Approximate values from a learned model for known or invented materials (not calculations)

We ran ML-r2SCAN on amorphous Co92Sc8 (remark: a learned potential made the glass) and found that its formation energy is 0.04 eV/atom.

We ran ML-r²SCAN+rVV10 on the trigonal CaMg₂Bi₂(0001)/ferroelectric orthorhombic ZrO₂(110) interface (remark: this method failed a lab check) and found that its work of separation is 1.36 J/m².